About these data: all values are estimated by a machine-learned model of the named method and are neither calculated nor measured. Some random noise has been added.

Surrogate HSE06 binding energy E_b for neutral defects (positive if bound) for a vanadium interstitial defect next to a nitrogen substitutional in diamond-cubic germanium (Fd-3m, cubic): 3.64 eV.
The surrogate r²SCAN data give the relaxed separation work (lower of the values for leaving the impurity on the film or on the substrate) for a layer of NiAl(110) on a substrate of MoSi₂(001) with silicon impurities at 1.1e15 cm⁻² sandwiched between them (remark: not checked against measurements) as about 1.6 J m⁻².
If surrogate r²SCAN is used for the Fe(110)/Sn-terminated Zr₂SnC(0001) boundary decorated with hydrogen impurities at 8.0e14 cm⁻² (remark: not checked against measurements), the resulting work of separation (relaxed separated slabs minus the joined interface, per unit area, with the impurity on its preferred side) is 1.8 J m⁻².
Here the binding energy of the added interstitial for the tungsten interstitial trapped by a monovacancy with one N substituted in its first shell in silicon-I (remark: all defects neutral) is given by surrogate HSE06 as 3.2 eV.
The surrogate r²SCAN number for the relaxed interfacial work of separation of CoAl(110) on B-terminated ScB₂(0001) with chlorine at a coverage of 1/4 ML between them (remark: not checked against measurements) is 0.1 J m⁻².
